| crystal | space group | theory | vib. free energy (1000 K) [meV per atom] |
|---|---|---|---|
| BiAgO2 | Immm | ML-r2SCAN | -368 |
| Ba₂CuWO₆ | I4/mmm | ML-r2SCAN+U | -274 |
| Al₂V₃TePd₂S₆ | C2 | ML-r2SCAN | -324 |
| Gd₂OSe₂ | Pnma | ML-r2SCAN | -402 |
| HoSbS | Pnma | ML-r2SCAN | -430 |
| SrSiN2 | Cmce | ML-r2SCAN | -177 |
| Na₂Ba₂USe₂S₄ | P1̄ | ML-r2SCAN | -446 |
| Y₂Ni₃Sn₅ | Cmc2₁ | ML-r2SCAN | -440 |
| Zn(PF6)F | P-1 | ML-r2SCAN | -225 |
| SrLa₄Si₃O₁₃ | Pmc2₁ | ML-r2SCAN | -218 |
| CuMnSrS₄ | Imma | ML-r2SCAN | -363 |
| Ba₃Tb₂O₆ | P4₂/mnm | ML-r2SCAN | -351 |
| Na₂Ba₂WO₂S₄ | P1̄ | ML-r2SCAN | -373 |
| Rh₅Br₂O₅F₃ | P2₁ | ML-r2SCAN+rVV10 | -234 |
| LiGe₃AsTe₅ | Cm | ML-r2SCAN+rVV10 | -495 |
| RbBiF6 | R-3 | ML-r2SCAN | -373 |